Estimates from a network trained on simulations for materials that may not exist

[ML-r2SCAN meta-GGA] Al4SnS3 (aluminum tin sulfide) (space group I4/mmm) (remark: without LO-TO splitting): highest zone-center phonon frequency = 369 cm⁻¹
[ML-r2SCAN meta-GGA] IrCuZn6 intermetallic (space group P4/mmm): plasma frequency = 6.5 eV
[ML-r²SCAN+rVV10] R-3m RbLuS2(10-11) on top of Fm-3m Au(100) (remark: this method failed a lab check): work of separation = 0.9 J/m²
[ML-r2SCAN meta-GGA] CoCuGa intermetallic (space group P4/nmm): formation energy = -0.1 eV per atom
[ML-r2SCAN meta-GGA] AuSbTa2O8 (space group C2/m): mean electron effective mass = 0.9 electron masses
[ML-r²SCAN+U] SnMgAs4O12 (space group C2/c): predicted band gap = 3.1 eV
[ML-r²SCAN+rVV10 with HSE06 band edges] P-3m1 BaMg2Bi2(0001)/F-43m InP(111)B heterointerface: valence offset (film less substrate) = 0.7 eV
[an ML model of the study of adsorption in HSE06 (starting from r²SCAN's structures)] Ba2OI (010) surface (space group Cmce): adsorption energy of H by HSE06 = -0.6 eV
[ML-r²SCAN+rVV10 with HSE06 band edges] Fdd2 Ag2O3(010) on I-42d CuInS2(101): valence offset (film less substrate) = -0.8 eV
[ML-r²SCAN+rVV10] MoW2Au3F21 (molybdenum tungsten gold fluoride) (space group Ama2): predicted band gap = 1.1 eV
[ML-r2SCAN meta-GGA] CaInCrSe4 (calcium indium chromium selenide) (space group Imma), (101) surface: ionization potential = 4.6 eV
[ML-r²SCAN+rVV10] PaCBr (100) surface (space group P4/nmm): surface energy = 0.6 J/m²
[ML-r²SCAN+rVV10 with HSE06 band edges] Zn5Te4S (space group Imm2), Sc on Zn's site, in the growth that favours it most (remark: further charges may be stable): formation energy with Fermi level in mid gap = 1.3 eV
[ML-r2SCAN meta-GGA] Y3HfIn12OsO3 (space group P-3m1): formation energy = -1.0 eV per atom
[ML-r²SCAN+rVV10 with HSE06 band edges] P63mc InN(10-10)/P63/mmc MoS2(0001) heterointerface: valence offset (film less substrate) = -0.1 eV
[ML-HSE06+SOC] AlAs0.8125P0.1875/In0.375Al0.625P on In0.125Ga0.875As(001) (remark: this method failed a lab check): electron barrier from the first layer into the second = 0.0 eV
[ML-r2SCAN meta-GGA] Tl2K3NpO6 (thallium potassium neptunium oxide) (space group C2/m): predicted band gap = 1.1 eV
[ML-r2SCAN meta-GGA] GdCuO2 (gadolinium copper oxide) (space group P63/mmc): formation energy = -2.5 eV per atom
[an ML model of a learned potential] melt-quenched amorphous La–Si–Mg–O (17.6 at.% La, 16.1 at.% Si, 3.8 at.% Mg and 62.5 at.% O): density = 4.6 g/cm³
[ML-r²SCAN and r²SCAN+rVV10] Cs2PS5 (space group P21/m): static dielectric constant = 6.1
[ML-r²SCAN+rVV10] C12H10CuPt2O6 (space group Cc): hole mass = 12 m_e
[ML-r²SCAN+rVV10] melt-quenched amorphous Zn–Ga–W–O (24.9 at.% Zn, 10.8 at.% Ga, 5.8 at.% W and 58.5 at.% O) (remark: a learned potential made the glass): formation energy = -1.8 eV/atom
[ML-r2SCAN meta-GGA] Ag3AlS3 (silver aluminum sulfide) (space group P21/c): hole mass = 1.3 m_e
[an ML model of the study of a defect (r²SCAN+rVV10, against HSE06's band edges)] In8As7P (space group F-43m), interstitial hydrogen atom (H_{i}) (remark: further charges may be stable): defect's formation energy in mid-gap, under the growth that favours it = 1.4 eV